Estimates, from a fitted model

Columns: ML-estimated band gap [eV]; ML-estimated mean atomic volume [Å³/atom]; ML-estimated formation enthalpy [eV/atom]; ML-estimated melting point [K]
RbCuBr3 | 1.7 29 -1.14 707
Ba0.04Eu2.96Ag2Ge2Se8 | 2.0 26 -1.12 1172
Li4BiTe4BrO11 | 3.5 15.7 -1.54 991
Mg0.83Mn0.17SiN2 | 4.3 11.0 -1.35 2016
LiTePO5 | 4.6 12.5 -2.03 1030
C3H6P4I6 | 2.0 23 0.02 467
Ag1.98Cu0.02CdSiSe4 (I-42m) | 1.9 25 -0.43 1117
Cs4PbI5.4Br0.6 | 3.4 49 -1.48 824
LuSc(InSe3)2 (P63cm) | 1.4 26 -1.29 1336
Cu0.35Ag0.75Pt0.83Pd0.14Bi0.97S2.96 | 0.8 21 -0.35 1013
Tm2B(AsO4)3 | 5.3 12.2 -2.45 1502
NaNiAgSe3 | 0.78 21 -0.45 843
SnOsS | 0.9 18.1 -0.31 1516
Mg2AgC6N7 | 4.9 16.5 0.03 641
BaNa2Ge (Pmmn) | 0.50 32 -0.36 1025
BaAgSbSe3 | 1.6 28 -0.93 1032
RbTmZnTe3 | 1.7 34 -1.20 1356
K2GeAs2S6 | 2.1 26 -0.68 760
Ba5TiCr3O16 | 2.2 15.5 -2.72 1471
SrWSe2O9 (C2/c) | 3.8 14.3 -1.73 1057
ZnAl1.79Ga0.21O4 | 6.2 9.6 -2.98 2089
ZnBiClO2 | 3.2 17.7 -1.46 1080
KY(SiO3)2 (Pnma) | 6.8 14.4 -3.30 1663
Ga1.34Fe0.66O3 | 2.6 10.4 -2.05 1740